Surrogate-model predictions

crystal  symmetry  system  method  result
monoclinic ZrO2  P21/c  interstitial Ni atom and one Li atom in an interstitial position side by side  ML-HSE06  charge-neutral pair binding energy 0.55 eV
HfO2  Pca21  Lu on Hf's site next to interstitial N  ML-HSE06  complex binding energy, Lu_Hf(0) + N_i(+3) → Lu_Hf–N_i(+3) 0.94 eV
alpha-quartz SiO2  -  nearest-neighbor pair of a Li_Si substitution and B in place of one Si atom  ML-HSE06  energy lowering upon pairing, B_Si(0) + Li_Si(0) → B_Si–Li_Si(0) 2.37 eV
monoclinic Ga2O3  -  Sc on Ga's site next to interstitial H  estimated HSE06  binding energy (attraction positive) for Sc_Ga(0) + H_i(+1) → Sc_Ga–H_i(+1) 0.09 eV
wurtzite GaN  -  Be at a site normally held by Ga next to the Cl interstitial  surrogate HSE06  fixed-charge binding energy (q = 0) 1.74 eV
wurtzite AlN  P63mc  C on Al's site next to Y on Al's site  estimated HSE06  binding energy with the Fermi level at mid-gap 0.53 eV
4H-SiC  -  first-neighbour pair formed by an extra N atom between lattice sites and substitutional K on the Si site  surrogate HSE06  binding energy (positive if they attract) (Fermi level at the valence band's top) 1.21 eV
sapphire (Al2O3)  -  one As atom in place of a host O atom and Li at a site normally held by Al side by side  ML-HSE06  binding energy, neutral complex from neutral partners 4.54 eV
BN  F-43m  extra, interstitial Cr atom beside a Cl_N substitution  surrogate HSE06  charge-conserving binding energy for Cl_N(0) + Cr_i(-1) → Cl_N–Cr_i(-1) 1.94 eV
bixbyite In2O3  -  complex of the Li_i defect and Cu occupying one In site at nearest-neighbour separation  surrogate HSE06  neutral binding energy 2.17 eV
wurtzite ZnO  -  Al on Zn's site next to Y on Zn's site  estimated HSE06  binding energy (positive if they attract) (Al_Zn(+1) + Y_Zn(+1) → Al_Zn–Y_Zn(+2)) -0.42 eV
quartz-type GeO2  -  complex of sulfur in place of one oxygen atom and sulfur on the oxygen site  ML-estimated HSE06  binding energy (positive if they attract) (S_O(0) + S_O(0) → S_O–S_O(0)) 0.17 eV
anatase TiO2  -  complex of substitutional Be on the Ti sublattice and a C atom occupying a Ti site  surrogate HSE06  neutral binding energy 0.86 eV
diamond (C)  -  Be on C's site next to Ca on C's site  ML-predicted HSE06  fixed-charge binding energy (q = +1) 6.47 eV
germanium  -  Zn on the Ge sublattice next to substitutional Al on the Ge site  ML-predicted HSE06  binding energy with pair and constituents neutral -0.13 eV
zinc-blende GaSb  F-43m  1NN complex of one Ga atom in place of a host Sb atom with substitutional Li on the Ga site  estimated HSE06  binding energy (positive if they attract) (Ga_Sb(0) + Li_Ga(-2) → Ga_Sb–Li_Ga(-2)) 0.31 eV